Machine-learning estimates (not simulated directly).

Task: estimate the ML-r2SCAN meta-GGA result for BaGa₂TiSeO₈ (space group P1̄, No. 2).
Answer: cohesive energy per atom 5.19 eV/atom

Q: What does ML-r²SCAN+rVV10 give for Y₃SbTe₃ (space group R3c, No. 161)?
A: The cohesive energy per atom is 4.88 eV/atom.

Task: estimate the ML-r²SCAN+rVV10 result for KCeSiSe₄ (space group P2₁/c, No. 14).
Answer: cohesive energy per atom 4.46 eV/atom

Q: What does ML-r²SCAN+rVV10 give for Rb2Ag2PuTe4 (space group C2/m)?
A: The cohesive energy per atom is 3.37 eV/atom.

Task: estimate the ML-r²SCAN+rVV10 result for Ca₂SnGeTe₄ (space group P2/m, No. 10).
Answer: cohesive energy per atom 3.73 eV/atom

Task: estimate the ML-r2SCAN meta-GGA result for Zn₂₁SnAt₂Ru₇ (space group P2/c, No. 13).
Answer: cohesive energy per atom 2.68 eV/atom

Task: estimate the ML-r2SCAN meta-GGA result for Mg₂InSbO₆ (space group R3, No. 146).
Answer: cohesive energy per atom 4.80 eV/atom

Q: What does ML-r2SCAN meta-GGA give for Mg₂PtTe (space group Pmm2, No. 25)?
A: The cohesive energy per atom is 3.56 eV/atom.